Surrogate-model predictions

crystal  theory  remark  work of separation [J/m²]
P3̄m1 TiSe₂(0001) on P3̄m1 MgBr₂(0001)  estimated r2SCAN+rVV10  this method failed a lab check: work of separation  0.23
R-3m PtCoO2(01-12) on P21/c LaVO4(011)  estimated r2SCAN+rVV10  this method failed a lab check: work of separation  0.8
Fm-3m CsH(100) on P63/mmc MoS2(0001)  estimated r2SCAN+rVV10  -  0.28
P3₁12 V₆C₅(0001) on R3̄c InF₃(0001)  estimated r2SCAN+rVV10  this method failed a lab check: work of separation  1.51
Pnma BaCl2(001) on R-3m NaInSe2(01-12)  estimated r2SCAN+rVV10  -  0.37
P4/nmm InBi(102) on Pnnm CrB4(001)  estimated r2SCAN+rVV10  -  1.78
Fd3̄m PrMg₂(111) on Fm3̄m Li₂Te(111)  estimated r2SCAN+rVV10  this method failed a lab check: work of separation  0.69
P4/mmm TiAlN₂(110) [rock salt (100)] on Pm3̄m PbTiO₃(110)  estimated r2SCAN+rVV10  this method failed a lab check: work of separation  1.57
R-3m MoB2(01-12) on P-6m2 MoP(0001)  estimated r2SCAN+rVV10  -  4.74
I4̄2m Cu₂CdGeSe₄(001) on Ibam SiSe₂(010)  estimated r2SCAN+rVV10  -  0.38
Pnma NiSi(001) on P4₂/mnm TiO₂(100)  estimated r2SCAN+rVV10  this method failed a lab check: work of separation  1.3
P4/mmm FeNi(001) on Fm3̄m Cu(111)  estimated r2SCAN+rVV10  -  3.24